Formula; Space group; Case; Method; Remark; Result
tetragonal CdAs2(110) contacted by fcc Pd(111); -; -; ML-r2SCAN+rVV10 with HSE06 band edges; this method failed a lab check; Ec − EF at the interface 0.17 eV
WIr3 on ZnO(0001); -; -; ML-r2SCAN with HSE06 band edges; this method failed a lab check; Ec − EF at the interface 0.31 eV
crystalline PtW/a-Al2O3 interface; -; -; ML-r²SCAN; "a learned potential made the glass; this method failed a lab check"; effective work function 4.87 eV
magnesium selenate; Pnma, no. 62; lithium substituting for magnesium; ML-DD-RSH-CAM; further charges may be stable; (0/−1) acceptor level above the valence band 2.82 eV